monoclinic Ag2 Al2 Se1 Te3 in C2, Se vacancy (V_Se) | ML-r2SCAN with HSE06 band edges (remark: further charges may be stable) | trap level Et − Ev (0/-): 1.4 eV
SrB2S4 in P21/c, N on S's site | ML-r2SCAN with HSE06 band edges (remark: further charges may be stable) | trap level Et − Ev (0/-): 0.8 eV
orthorhombic Ca1 Cs1 In1 S3 in Cmcm, As-for-S substitution (As_S) | ML-DD-RSH-CAM (remark: further charges may be stable) | trap level Et − Ev (0/-): 2.2 eV
triclinic In1 Li5 Mg2 S6 Te5 in P1, native Te interstitial (Te_i) | ML-DD-RSH-CAM (remark: further charges may be stable) | trap level Et − Ev (0/-): 1.8 eV
TlCrS2 in R-3m, Tl vacancy | ML-r2SCAN+rVV10 with HSE06 band edges (remark: further charges may be stable) | trap level Et − Ev (0/-): 0.0 eV
niocalite Ca7NbSi4O17F, vanadium-for-Si substitution | ML-r2SCAN with HSE06 band edges (remark: further charges may be stable) | trap level Et − Ev (0/-): 4.6 eV
Ag2HgGeTe2S2 in C2, N on Te's site | ML-r2SCAN+rVV10 with HSE06 band edges (remark: further charges may be stable) | trap level Et − Ev (0/-): 0.1 eV
stannite Cu2MnGeSe4, Cu antisite on the Mn site (Cu_Mn) | ML-r2SCAN with HSE06 band edges (remark: further charges may be stable) | trap level Et − Ev (0/-): 0.2 eV
Be2SnSiAs4 in I-4, Tb on Sn's site | ML-HSE (remark: further charges may be stable; 4f levels left out) | trap level Et − Ev (0/-): 0.0 eV
monoclinic As1 Sb1 Sn1 Zn1 in Cc, In-for-Sn substitution (In_Sn) | ML-r2SCAN+rVV10 with HSE06 band edges (remark: further charges may be stable) | trap level Et − Ev (0/-): 0.0 eV
monoclinic Hf(SeO3)2 (hafnium selenite) in P2_1/c, H interstitial (H_i) | ML-HSE (remark: further charges may be stable) | trap level Et − Ev (0/-): 3.5 eV
orthorhombic Fe2 S8 Si1 Zn3 in Aem2, Al-for-Si substitution (Al_Si) | ML-HSE (remark: further charges may be stable) | trap level Et − Ev (0/-): 0.3 eV
Er2SrSe4 in Fd-3m, Zr on Er's site | ML-r2SCAN+rVV10 with HSE06 band edges (remark: further charges may be stable; 4f levels left out) | trap level Et − Ev (0/-): 2.6 eV
tetragonal BaSe3 (barium triselenide) in P-42_1m, Br-for-Se substitution (Br_Se) | ML-r2SCAN+rVV10 with HSE06 band edges (remark: further charges may be stable) | trap level Et − Ev (0/-): 1.2 eV
tetragonal CdGeAs2 (cadmium germanium arsenide) in I-42d, Li-for-Cd substitution (Li_Cd) | ML-HSE (remark: further charges may be stable) | trap level Et − Ev (0/-): 0.0 eV
orthorhombic Cu2 Hg1 S2 Se2 Si1 in Fmm2, Al-for-Si substitution (Al_Si) | ML-r2SCAN with HSE06 band edges (remark: further charges may be stable) | trap level Et − Ev (0/-): 0.0 eV
YTaS4 in C2/c, Y vacancy | ML-r2SCAN+rVV10 with HSE06 band edges (remark: further charges may be stable) | trap level Et − Ev (0/-): 0.8 eV
Ca2ZnO3 in Cmc21, Cu on Zn's site | ML-r2SCAN with HSE06 band edges (remark: further charges may be stable) | trap level Et − Ev (0/-): 3.2 eV
triclinic Cu1 P10 in P-1, Si-for-P substitution (Si_P) | ML-r2SCAN+rVV10 with HSE06 band edges (remark: further charges may be stable) | trap level Et − Ev (0/-): 0.5 eV
monoclinic Ba2 Cd1 S6 U1 in C2/m, K-for-Ba substitution (K_Ba) | ML-r2SCAN with HSE06 band edges (remark: further charges may be stable) | trap level Et − Ev (0/-): 0.3 eV
tetragonal Cu2ZnGeS4 (copper zinc germanium sulfide) in I-42m, Li-for-Zn substitution (Li_Zn) | ML-HSE (remark: further charges may be stable) | trap level Et − Ev (0/-): 0.1 eV
monoclinic Cu1 La1 S1 Te1 in P2_1/c, P-for-S substitution (P_S) | ML-DD-RSH-CAM (remark: further charges may be stable) | trap level Et − Ev (0/-): 0.0 eV
trigonal In1 Se2 Zn1 in P3m1, Li-for-Zn substitution (Li_Zn) | ML-DD-RSH-CAM (remark: further charges may be stable) | trap level Et − Ev (0/-): 0.2 eV
monoclinic B1 Ba1 Bi1 S4 in C2/m, Sn-for-Bi substitution (Sn_Bi) | ML-r2SCAN with HSE06 band edges (remark: further charges may be stable) | trap level Et − Ev (0/-): 1.2 eV